| formula | symmetry | case | method | remark | result |
|---|---|---|---|---|---|
| ThY4CO10 | P21/c | - | ML-r2SCAN | - | modulus of rigidity 63 GPa |
| C2H9FFeN3O3S | P-1 | - | ML-HSE06 | - | estimated energy band gap 3.11 eV |
| Ca2ZnO6H6 | Pm | - | ML-r2SCAN | - | static dielectric constant 11.7 |
| HgZn7SO8 | F-43m | neutral O monovacancy (V(O)), under oxygen-rich conditions | ML-r2SCAN | - | defect formation energy 1.88 eV |
| Cd2MgAs2 | P42/nmc | - | ML-HSE06 | - | clamped-ion dielectric permittivity ε(∞) 12.2 |
| GaSi5 | Pmma | - | ML-r2SCAN | - | ω_p 3.54 eV |
| RbBa3Pt8 | R3m | - | ML-r2SCAN | - | ω_p 3.65 eV |
| Bi | R-3m | dilute Mo solute | ML-r²SCAN+rVV10 | - | ΔH_sol (elemental solute reference) 3.15 eV |
| TiAl(101) on YVO4(100) (zircon structure) | - | - | ML-r²SCAN+rVV10 with HSE06 band edges | - | electron injection barrier 0.28 eV |
| PbCa2SrSe3S | P4/mmm | for T = 300 K | ML-r2SCAN | - | isotopically pure lattice thermal conductivity 3.5 W/mK |
| amorphous Si0.46Sc0.33Mg0.21O1.625 | - | - | an ML model of a learned potential | - | mass per unit volume 2.91 g/cm³ |
| CdS (10-10)/LuSi interface | - | - | ML-r2SCAN | - | interfacial energy -1.17 J m⁻² |
| SnZnCu2TeSe3 | Cm | for T = 300 K | ML-r²SCAN+rVV10 | - | isotopically pure lattice thermal conductivity 6.7 W/mK |
| C2H7BF4N4O | P21/c | - | ML-r²SCAN+rVV10 | - | effective mass of holes 6.8 m₀ |
| ZrSiS/α-In2Se3 monolayer (octahedral In down) junction | - | - | ML-r²SCAN+rVV10 with HSE06 band edges | this method failed a lab check | electron injection barrier -0.18 eV |
| Zr3YKCs8As8 | C2 | Sr replacing Cs (Sr(Cs)) | an ML model of the study of a defect (r²SCAN, against HSE06's band edges) | further charges may be stable | formation energy of the defect with the Fermi level at mid-gap, under growth conditions that favour it 0.50 eV |
| amorphous In0.3Zn0.29Ti0.21Sn0.2O1.56 | - | - | ML-r²SCAN with HSE06's shift | a learned potential made the glass; this method failed a lab check | estimated E_g (Tauc) 3.07 eV |
| Ge4NbN7 | F-43m | - | ML-GW (G0W0 from r²SCAN) | - | estimated energy band gap 2.97 eV |
| Fe77La8P15 glass | - | - | ML-r2SCAN | a learned potential made the glass | formation energy E_f -0.11 eV/atom |
| monolayer GaS on Y(10-10) | - | - | ML-r²SCAN+rVV10 | - | unrelaxed W_sep 6.24 J m⁻² |
| ZnPd5Ti | I-4m2 | - | ML-HSE06 | - | estimated energy band gap 0.00 eV |
| MgCoAgGeS4 | I-4 | Co monovacancy (V(Co)), defect formation energy minimized over growth conditions | ML-r²SCAN with HSE06 band edges | further charges may be stable | defect formation enthalpy with the Fermi energy at midgap 0.99 eV |
| ZnTe/Cd0.8125Mg0.1875Se0.25Te0.75 interface, coherently strained to (001)-oriented CdTe | - | - | ML-HSE06 + spin-orbit coupling | this method failed a lab check | conduction band offset of Cd0.8125Mg0.1875Se0.25Te0.75 with respect to ZnTe -0.46 eV |
| Re2Ni5O12 | C2/m | - | ML-HSE06 | - | estimated energy band gap 2.42 eV |
| amorphous Ge9Sb18Si16Te57 | - | - | ML-r²SCAN+D3 | a learned potential made the glass | estimated E_g (without band tails) 1.15 eV |
| MnCa2S3 | Cmcm | - | ML-r²SCAN+rVV10 | - | effective mass of holes 3.9 m₀ |
| α-Ga2O3 (0001)/TaGe2 interface | - | - | ML-r²SCAN with HSE06 band edges | this method failed a lab check | electron injection barrier 1.07 eV |
| β-Al1.5In0.25Ga0.25O3/β-Al0.25In0.25Ga1.5O3 interface, coherently strained to (001)-oriented β-AlGaO3 | - | - | an ML model of a dielectric-dependent hybrid + spin-orbit coupling | this method failed a lab check | valence band offset of β-Al1.5In0.25Ga0.25O3 with respect to β-Al0.25In0.25Ga1.5O3 -0.32 eV |
| crystalline Hf3AlN4 on amorphous Al2O3 with 7 O/nm² between them | - | - | ML-r2SCAN | a learned potential made the glass | rigid work of separation 4.74 J m⁻² |
| Sb3Se4 | C2/m | - | ML-r2SCAN | - | modulus of rigidity 9.3 GPa |
| Ba2LaSbO6 | Pc | - | ML-HSE06 | - | estimated energy band gap 5.68 eV |
| tetragonal CuInS2 (101) with a cubic SrSe (100) overlayer | - | - | ML-r²SCAN+rVV10 with HSE06 band edges | - | valence band offset of SrSe with respect to CuInS2 -0.29 eV |